Surrogate-model predictions

When the V_Ge defect immediately neighbouring one Ni atom in an interstitial position in germanium is calculated with ML-predicted HSE06, the binding energy for v_Ge(-2) + Ni_i(0) → v_Ge–Ni_i(-2) is 1.31 eV.

We ran surrogate HSE06 on a single Ni interstitial and Mg on the Ga sublattice side by side in zinc-blende GaAs (F-43m) and found that its reaction energy gain for Mg_Ga(-1) + Ni_i(0) → Mg_Ga–Ni_i(-1) is 0.22 eV.

When the Ti_Al substitutional defect immediately neighbouring the Sb_Al substitutional defect in wurtzite AlN (P63mc) is calculated with estimated HSE06, the complex binding energy, Sb_Al(+2) + Ti_Al(0) → Sb_Al–Ti_Al(+2) is 0.14 eV.

We ran ML-predicted HSE06 on Li substituting for Si paired with P in place of one O atom in α-quartz SiO2 and found that its binding energy of the -3 complex is 1.09 eV.

When the B_Ti-Ga_Ti complex in rutile TiO2 (P42/mnm) is calculated with ML-estimated HSE06, the charge-conserving binding energy for B_Ti(+1) + Ga_Ti(-1) → B_Ti–Ga_Ti(0) is 0.61 eV.

When the nearest-neighbour pair of one P atom in place of a host Si atom and one B atom in place of a host Ge atom in zinc-blende SiGe (F-43m) (an ordered alloy) is calculated with ML-HSE06, the binding energy for B_Ge(-1) + P_Si(+1) → B_Ge–P_Si(0) is 0.23 eV.

We ran ML-predicted HSE06 on the S-on-N substitution with Re substituting for Si as its nearest neighbour in orthorhombic Si2N2O and found that its binding energy (positive if they attract) (Re_Si(-1) + S_N(-1) → Re_Si–S_N(-2)) is 1.06 eV.

We ran ML-estimated HSE06 on Ge on Zn's site next to interstitial Zn in wurtzite ZnO and found that its complex binding energy, Ge_Zn(0) + Zn_i(+2) + e⁻ → Ge_Zn–Zn_i(+1) is 1.02 eV.

We ran surrogate HSE06 on the Cd_Al-Co_i complex in corundum (Al2O3) and found that its binding energy for Cd_Al(-1) + Co_i(+2) → Cd_Al–Co_i(+1) is 1.13 eV.

We ran surrogate HSE06 on a complex of the Mg-on-La substitution and the Sr-on-La substitution at nearest-neighbour separation in hexagonal La2O3 (P-3m1) and found that its neutral-state association energy is 0.77 eV.

We ran ML-estimated HSE06 on a N_O substitution beside Be at an In site in bixbyite In2O3 and found that its binding energy (positive if they attract) (Be_In(-1) + N_O(+2) → Be_In–N_O(+1)) is 2.08 eV.

When the nearest-neighbour pair of the Al-on-Sn substitution and the Be-on-Sn substitution in rutile SnO2 (P42/mnm) is calculated with surrogate HSE06, the binding energy (positive if they attract) (between neutral defects) is 1.06 eV.

We ran ML-HSE06 on a complex of niobium on the germanium site and yttrium on the germanium site in quartz-type GeO2 and found that its Fermi-level-dependent binding energy at the host's own trapped hole's level is -0.32 eV.

When Hf on W's site next to a vacancy of S in 2H-WS2 is calculated with ML-predicted HSE06, the binding energy (positive if they attract) (Fermi level at the valence band's top) is 0.35 eV.

We ran ML-predicted HSE06 on a single I atom replacing O immediately neighbouring substitutional P on the Ga site in beta-Ga2O3 (C2/m) and found that its binding energy (positive if they attract) (I_O(+3) + P_Ga(+2) → I_O–P_Ga(+5)) is -1.51 eV.

When the nearest-neighbour pair of the Ni interstitial and one Se atom in place of a host C atom in 4H-SiC is calculated with ML-predicted HSE06, the binding energy (positive if they attract) (Se_C(+1) + Ni_i(0) → Se_C–Ni_i(+1)) is 0.77 eV.

When Ge replacing a Hf atom beside Fe replacing a Hf atom in HfSiO4 (I41/amd) is calculated with ML-estimated HSE06, the binding energy (positive if they attract) (Fermi level at the valence band's top) is -0.42 eV.

When the Mn-on-Zn substitution next to substitutional Al on the Ga site in crystalline InGaZnO4, with Ga and Zn ordered in rows is calculated with ML-predicted HSE06, the binding energy when E_F lies at the conduction band's bottom is -0.01 eV.

We ran ML-estimated HSE06 on a nearest-neighbor pair of W at a Cd site and Li at a Cd site in cubic CdTe and found that its neutral complex dissociation energy is 1.31 eV.

We ran surrogate HSE06 on substitutional Ag on the Y sublattice paired with substitutional Ga on the O sublattice in bixbyite Y2O3 and found that its complex binding energy, Ag_Y(-2) + Ga_O(+5) → Ag_Y–Ga_O(+3) is 3.96 eV.

We ran surrogate HSE06 on germanium in place of one boron atom next to an oxygen atom occupying a nitrogen site in cubic BN and found that its Fermi-level-dependent binding energy at the conduction band's bottom is 3.1 eV.

When a single Te atom replacing As paired with an interstitial Fe atom at nearest-neighbour distance in cubic BAs (F-43m) is calculated with estimated HSE06, the binding energy (positive if they attract) (Te_As(+1) + Fe_i(0) → Te_As–Fe_i(+1)) is 0.07 eV.

When interstitial H beside substitutional Nb on the Al sublattice in zinc-blende AlAs is calculated with ML-HSE06, the binding energy for Nb_Al(+2) + H_i(+1) → Nb_Al–H_i(+3) is -0.57 eV.

When a nearest-neighbor pair of an oxygen vacancy and a vacancy on the oxygen site in monoclinic ZrO2 is calculated with ML-estimated HSE06, the binding energy, neutral complex from neutral partners is 0.12 eV.

We ran estimated HSE06 on the nearest-neighbour configuration of Sb substituting for Sc and the Zn-on-Sc substitution in cubic Sc2O3 (Ia-3) and found that its binding energy for all-neutral constituents is 2.41 eV.

We ran estimated HSE06 on the nearest-neighbour pair of I at a site normally held by Si and a single Te atom replacing Si in silicon and found that its binding energy (attraction positive) for I_Si(+1) + Te_Si(+1) → I_Si–Te_Si(+2) is 1.2 eV.

We ran surrogate HSE06 on the nearest-neighbour pair of a single F interstitial and a single Mo atom replacing Sr in tetragonal SrTiO3 (I4/mcm) and found that its Fermi-level-dependent binding energy at the conduction band's bottom is 0.24 eV.

When C on the N site next to K at a Si site in β-Si3N4 is calculated with ML-HSE06, the binding energy of the pair in charge state +1 is 2.82 eV.

We ran ML-estimated HSE06 on interstitial Hf next to interstitial O in polar orthorhombic HfO2 and found that its energy lowering upon pairing, Hf_i(+4) + O_i(0) → Hf_i–O_i(+4) is 0.32 eV.

We ran estimated HSE06 on Na substituting for Be in the first coordination shell of an extra Na atom between lattice sites in wurtzite BeO and found that its fixed-charge binding energy for Na_Be(-1) + Na_i(+1) → Na_Be–Na_i(0) is 1.04 eV.

We ran ML-estimated HSE06 on a nearest-neighbor pair of nitrogen at an oxygen site and substitutional magnesium on the zirconium sublattice in HfZrO4 (Pc) (an ordered alloy) and found that its binding energy (positive if they attract) (Mg_Zr(-2) + N_O(+4) → Mg_Zr–N_O(+2)) is 2.96 eV.

When Mg on Sn's site next to N on O's site in α-SnO (P4/nmm) is calculated with ML-HSE06, the binding energy (positive if they attract) (between neutral defects) is 0.11 eV.